ML-r2SCAN+rVV10 gives Sc$_{2}$SbS$_{5}$ (#5) a cohesive energy of 4.76 eV atom⁻¹.

ML-DFT-r2SCAN gives PtIr$_{2}$LaSi (#99) a cohesive energy of 6.68 eV atom⁻¹.

ML-DFT-r2SCAN predicts that BCeTiO$_{5}$ (#11) has a cohesive energy of 6.94 eV atom⁻¹.

ML-DFT-r2SCAN predicts that Ta$_{2}$EuSe$_{6}$ (#15) has a cohesive energy of 4.90 eV atom⁻¹.